Crystal, Symmetry, Case, Theory, Remark, Result
Zn2Mn3O8, P63/m, at 300 K, ML-r2SCAN+U, -, median heat-carrier speed 3.58 km/s
Ti2TaNb, Fm-3m, -, ML-r2SCAN meta-GGA, -, N(EF) 1.39 per eV per atom
Rb3MnCrO8, "R3m, No. 160", -, ML-r2SCAN meta-GGA, -, largest longitudinal open-circuit electric field per unit uniaxial stress 49 mV m/N
MnTe3O8, "R-3m, No. 166", -, ML-r2SCAN shifted to the HSE06 gap, -, Abbe's number 21.2
RbLaF4, "Pnma, No. 62", -, ML-r2SCAN+rVV10 shifted to the HSE06 gap, -, n∞ 1.521
SrGa2Sn2, "I4/mmm, No. 139", -, ML-r2SCAN meta-GGA, -, interband contribution to ε2 at 2 eV 23.8
Er8CoGe8Ir7, "P-4m2, No. 115", -, ML-r2SCAN meta-GGA, -, density of states at the Fermi level with spin-orbit coupling 0.397 per eV per atom
Ca2Sn (dicalcium stannide), "P-3m1, No. 164", -, ML-r2SCAN meta-GGA, -, D(EF) 0.088 per eV per atom
YSc2MgAu4, "R-3m, No. 166", -, ML-r2SCAN meta-GGA, -, formation energy per atom including spin-orbit coupling -0.85 eV per atom
BaMoO4 (barium molybdate(VI)), "Pnma, No. 62", -, ML-r2SCAN+U, -, net magnetic moment μ 0.000 μB/atom
Zr2Ir3Rh, P63/mmc, -, ML-r2SCAN meta-GGA, -, transverse elastic wave velocity vt 2.67 km/s
ThAl4C4, "P-3m1, No. 164", -, ML-r2SCAN meta-GGA, -, reflectivity at the dip wavelength 24.9 %
MgV3(PO4)6, "P1, No. 1", -, ML-r2SCAN+U shifted to the HSE06 gap, -, absorption coefficient at 589 nm from direct transitions 6.6 per μm
CdZnTe2(110)/Nb3Au interface, -, -, ML-r2SCAN with HSE06 band edges, this method failed a lab check, Schottky barrier height for holes 0.97 eV
AlAs1−xPx (x = 0.1875)/In0.8125Al0.1875As0.25P0.75 heterojunction on a (001) GaSb substrate, -, -, ML-HSE06 + spin-orbit coupling, -, estimated Eg(AlAs0.8125P0.1875) 0.94 eV
SrSb2, P43212, (102) surface, ML-r2SCAN meta-GGA, -, tensile surface stress τ averaged over in-plane directions 0.49 N/m